crystal	space group	method	result
Rb2PbBi2	C2/m	ML-r²SCAN+rVV10	predicted band gap 0.00 eV
IrTe2/ML HfSe2 junction	-	ML-r²SCAN+rVV10	unrelaxed work of separation 0.28 J/m²